Approximate values from a learned model (not simulated directly)

We ran an ML model of a dielectric-dependent hybrid + spin-orbit coupling on the β-In0.25Ga1.75O3/β-AlGaO3 interface, coherently strained to (010)-oriented β-Al0.75In0.5Ga0.75O3 (remark: this method failed a lab check) and found that its hole barrier from the first layer into the second layer is -0.05 eV. We ran an ML model of a dielectric-dependent hybrid + spin-orbit coupling on the β-Al0.5In0.25Ga1.25O3/β-AlGaO3 interface, coherently strained to (−201)-oriented β-Al1.5Ga0.5O3 (remark: this method failed a lab check) and found that its hole barrier from the first layer into the second layer is 0.43 eV. When the K0.5Ag0.5TaO3/SrSnO3 interface, coherently strained to (001)-oriented AgSbO3 is calculated with an ML model of a dielectric-dependent hybrid + spin-orbit coupling (remark: this method failed a lab check), the hole barrier from the first layer into the second layer is 0.93 eV. When β-Al1.25Ga0.75O3/β-Al0.25In0.5Ga1.25O3 on β-AlGaO3(001) is calculated with an ML model of a dielectric-dependent hybrid + spin-orbit coupling (remark: this method failed a lab check), the hole barrier from the first layer into the second layer is -0.50 eV. When the β-Al0.75In0.25GaO3/β-Al0.75In0.5Ga0.75O3 interface, coherently strained to (−201)-oriented β-Ga2O3 is calculated with an ML model of a dielectric-dependent hybrid + spin-orbit coupling (remark: this method failed a lab check), the hole barrier from the first layer into the second layer is -0.26 eV. We ran an ML model of a dielectric-dependent hybrid + spin-orbit coupling on the β-Al1.25In0.25Ga0.5O3/β-Al0.75In0.5Ga0.75O3 interface, coherently strained to (010)-oriented β-Ga2O3 (remark: this method failed a lab check) and found that its hole barrier from the first layer into the second layer is -0.18 eV. We ran an ML model of a dielectric-dependent hybrid + spin-orbit coupling on the BaSnO3/Ba0.5Ca0.5ZrO3 interface, coherently strained to (001)-oriented LaScO3 (remark: this method failed a lab check) and found that its hole barrier from the first layer into the second layer is -0.11 eV. When the La0.5Y0.5Sc0.75Lu0.25O3/SrHfO3 interface, coherently strained to (001)-oriented BaSnO3 is calculated with an ML model of a dielectric-dependent hybrid + spin-orbit coupling (remark: this method failed a lab check), the hole barrier from the first layer into the second layer is 0.70 eV. We ran an ML model of a dielectric-dependent hybrid + spin-orbit coupling on β-Al0.25Ga1.75O3/β-Ga2O3 on β-Ga2O3(010) (remark: this method failed a lab check) and found that its hole barrier from the first layer into the second layer is 0.03 eV. When the NaTa0.25Nb0.75O3/Ba0.5Ca0.5SnO3 interface, coherently strained to (001)-oriented PbZr0.5Hf0.5O3 is calculated with an ML model of a dielectric-dependent hybrid + spin-orbit coupling (remark: this method failed a lab check), the hole barrier from the first layer into the second layer is 0.85 eV. We ran an ML model of a dielectric-dependent hybrid + spin-orbit coupling on the PbZr0.25Ti0.75O3/NaTaO3 interface, coherently strained to (001)-oriented K0.5Na0.5Ta0.25Nb0.75O3 (remark: this method failed a lab check) and found that its hole barrier from the first layer into the second layer is 1.21 eV. When the SrTiO3/La0.5Y0.5ScO3 interface, coherently strained to (001)-oriented AgNbO3 is calculated with an ML model of a dielectric-dependent hybrid + spin-orbit coupling (remark: this method failed a lab check), the hole barrier from the first layer into the second layer is 0.26 eV. When β-AlIn0.25Ga0.75O3/β-Al2O3 on β-Ga2O3(010) is calculated with an ML model of a dielectric-dependent hybrid + spin-orbit coupling (remark: this method failed a lab check), the hole barrier from the first layer into the second layer is 0.05 eV. We ran an ML model of a dielectric-dependent hybrid + spin-orbit coupling on the β-Al1.5Ga0.5O3/β-Ga2O3 interface, coherently strained to (010)-oriented β-Al1.25Ga0.75O3 (remark: this method failed a lab check) and found that its hole barrier from the first layer into the second layer is -0.14 eV. When the LaAl0.75Y0.25O3/BaTiO3 interface, coherently strained to (001)-oriented Ba0.5Sr0.5ZrO3 is calculated with an ML model of a dielectric-dependent hybrid + spin-orbit coupling (remark: this method failed a lab check), the hole barrier from the first layer into the second layer is -0.31 eV. When SrGeO3/BiGaO3 on LSAT(001) is calculated with an ML model of a dielectric-dependent hybrid + spin-orbit coupling (remark: this method failed a lab check), the hole barrier from the first layer into the second layer is -1.00 eV. We ran an ML model of a dielectric-dependent hybrid + spin-orbit coupling on the Ca0.5Pb0.5HfO3/Sr0.5Ca0.5ZrO3 interface, coherently strained to (001)-oriented BaTiO3 (remark: this method failed a lab check) and found that its hole barrier from the first layer into the second layer is 1.56 eV. When the NaTa0.25Nb0.75O3/Ba0.5Pb0.5Zr0.5Ge0.5O3 interface, coherently strained to (001)-oriented SrTiO3 is calculated with an ML model of a dielectric-dependent hybrid + spin-orbit coupling (remark: this method failed a lab check), the hole barrier from the first layer into the second layer is -0.74 eV. We ran an ML model of a dielectric-dependent hybrid + spin-orbit coupling on the PbSnO3/LaScO3 interface, coherently strained to (001)-oriented LaInO3 (remark: this method failed a lab check) and found that its hole barrier from the first layer into the second layer is 0.49 eV. We ran an ML model of a dielectric-dependent hybrid + spin-orbit coupling on Sr0.5Pb0.5TiO3/Ba0.5Pb0.5Zr0.75Ge0.25O3 on PbHfO3(001) (remark: this method failed a lab check) and found that its hole barrier from the first layer into the second layer is 0.42 eV. When the Ba0.5Sr0.5Zr0.25Sn0.75O3/SrZrO3 interface, coherently strained to (001)-oriented KTa0.25Nb0.75O3 is calculated with an ML model of a dielectric-dependent hybrid + spin-orbit coupling (remark: this method failed a lab check), the hole barrier from the first layer into the second layer is -0.15 eV. When the β-Al0.25Ga1.75O3/β-Ga2O3 interface, coherently strained to (−201)-oriented β-Al1.25In0.5Ga0.25O3 is calculated with an ML model of a dielectric-dependent hybrid + spin-orbit coupling (remark: this method failed a lab check), the hole barrier from the first layer into the second layer is -0.01 eV. When the β-Al1.5In0.5O3/β-Al0.25In0.25Ga1.5O3 interface, coherently strained to (−201)-oriented β-Al0.75In0.25GaO3 is calculated with an ML model of a dielectric-dependent hybrid + spin-orbit coupling (remark: this method failed a lab check), the hole barrier from the first layer into the second layer is -0.18 eV. When the PbSnO3/Sr0.5Pb0.5Hf0.75Ti0.25O3 interface, coherently strained to (001)-oriented SrTiO3 is calculated with an ML model of a dielectric-dependent hybrid + spin-orbit coupling (remark: this method failed a lab check), the hole barrier from the first layer into the second layer is -0.36 eV.